{"compound": "Na2LaYTa2O9", "space_group": "P-1", "system": "(110) surface", "method": "ML-r²SCAN", "VBM depth below vacuum [eV]": 5.45}
{"compound": "K2W2O7", "space_group": "Cmc21", "system": "(010) facet", "method": "ML-r²SCAN", "VBM depth below vacuum [eV]": 6.11}
{"compound": "LaMg2O2(AsO4)", "space_group": "Cmcm", "system": "(130) surface", "method": "ML-r²SCAN", "VBM depth below vacuum [eV]": 6.05}
{"compound": "α-Li3BO3", "system": "(011) facet", "method": "ML-r²SCAN", "VBM depth below vacuum [eV]": 5.09}
{"compound": "Ca2ThZr3Si3TeO18", "space_group": "R-3", "system": "(0001) surface", "method": "ML-r²SCAN", "VBM depth below vacuum [eV]": 5.47}
{"compound": "Sm3MoO6Br3", "space_group": "P63/m", "system": "(10-10) facet", "method": "ML-r²SCAN+rVV10", "remark": "4f levels left out", "VBM depth below vacuum [eV]": 7.08}
{"compound": "La3Y2Al3O12", "space_group": "Ia-3d", "system": "(110) facet", "method": "ML-r²SCAN", "VBM depth below vacuum [eV]": 4.90}
{"compound": "SrCaSeS", "space_group": "R3m", "system": "(0001) facet", "method": "ML-r²SCAN+rVV10", "VBM depth below vacuum [eV]": 5.27}
{"compound": "CaCu2ZrO4", "space_group": "P2/c", "system": "(001) facet", "method": "ML-r²SCAN", "VBM depth below vacuum [eV]": 4.66}
{"compound": "Hg2ScNbO6", "space_group": "P21/c", "system": "(10-1) surface", "method": "ML-r²SCAN", "VBM depth below vacuum [eV]": 6.38}
{"compound": "HfSi2O6", "space_group": "P42/mnm", "system": "(210) facet", "method": "ML-r²SCAN", "VBM depth below vacuum [eV]": 7.33}
{"compound": "CsK(ClO4)2", "space_group": "R-3m", "system": "(10-14) facet", "method": "ML-r²SCAN", "VBM depth below vacuum [eV]": 7.60}
{"compound": "Cs8Ag8Bi7InCl40", "space_group": "P-1", "system": "(112) facet", "method": "ML-r²SCAN", "VBM depth below vacuum [eV]": 6.20}
{"compound": "K2PbO2", "space_group": "P-1", "system": "(10-1) facet", "method": "ML-r²SCAN", "VBM depth below vacuum [eV]": 3.53}
{"compound": "C6H8O2", "space_group": "C2/m", "system": "(10-1) surface", "method": "ML-r²SCAN+rVV10", "VBM depth below vacuum [eV]": 6.05}
{"compound": "MgSiO3", "space_group": "P-1", "system": "(010) facet", "method": "ML-r²SCAN", "VBM depth below vacuum [eV]": 6.94}
{"compound": "Y2Zr2O5S2", "space_group": "I4/mmm", "system": "(211) facet", "method": "ML-r²SCAN", "VBM depth below vacuum [eV]": 5.12}
{"compound": "Er4Hf3O12", "space_group": "P-1", "system": "(111) facet", "method": "ML-r²SCAN", "remark": "4f levels left out", "VBM depth below vacuum [eV]": 6.43}
{"compound": "CdV2O6", "space_group": "P-1", "system": "(13-3) facet", "method": "ML-r²SCAN+rVV10", "VBM depth below vacuum [eV]": 7.89}
{"compound": "Ba2SrZr2O7", "space_group": "Fmm2", "system": "(010) facet", "method": "ML-r²SCAN", "VBM depth below vacuum [eV]": 4.08}
{"compound": "LiFeAs2O7", "space_group": "P21", "system": "(11-1) facet", "method": "ML-r²SCAN+U", "VBM depth below vacuum [eV]": 7.63}
{"compound": "Hf11Ti7N24", "space_group": "Amm2", "system": "(100) facet", "method": "ML-r²SCAN", "VBM depth below vacuum [eV]": 5.11}
{"compound": "MgAl2S4", "space_group": "C2/m", "system": "(001) surface", "method": "ML-r²SCAN+rVV10", "VBM depth below vacuum [eV]": 6.25}
{"compound": "Ca2HfSiO6", "space_group": "Fm-3m", "system": "(110) surface", "method": "ML-r²SCAN", "VBM depth below vacuum [eV]": 6.41}
{"compound": "Ca3In2P4", "space_group": "C2/c", "system": "(110) facet", "method": "ML-r²SCAN", "VBM depth below vacuum [eV]": 4.26}
{"compound": "Zn4La6O13", "space_group": "I-43m", "system": "(110) facet", "method": "ML-GGA-PBEsol", "VBM depth below vacuum [eV]": 4.46}
{"compound": "MnSnSb2Se2", "space_group": "Pmna", "system": "(230) facet", "method": "ML-r²SCAN+rVV10", "VBM depth below vacuum [eV]": 4.72}
{"compound": "Mg2Sn3Te6S2", "space_group": "P213", "system": "(201) facet", "method": "ML-r²SCAN+rVV10", "VBM depth below vacuum [eV]": 5.47}
{"compound": "BeAl4S7", "space_group": "P21/c", "system": "(101) facet", "method": "ML-r²SCAN+D4", "VBM depth below vacuum [eV]": 6.54}
{"compound": "AuHf3N5", "space_group": "P-31m", "system": "(2-1-12) surface", "method": "ML-r²SCAN", "VBM depth below vacuum [eV]": 4.93}
{"compound": "Mg2LaNbSi2O10", "space_group": "P-1", "system": "(110) facet", "method": "ML-r²SCAN", "VBM depth below vacuum [eV]": 6.94}
{"compound": "Sr2SnSe3", "space_group": "P-3m1", "system": "(01-11) surface", "method": "ML-r²SCAN", "VBM depth below vacuum [eV]": 4.22}